Crystal & Symmetry & Method & Result \\
\hline
KRbPtTe2 & Imm2 & ML-r2SCAN+rVV10 shifted to the HSE06 gap & estimated onset–gap separation (E$_{onset}$ − E$_{gap}$) 0.89 eV \\
ZnCuAg$_2$F$_7$ & F$\bar{4}$3m, #216 & ML-r²SCAN & minimum reflectance of the dip 4 % \\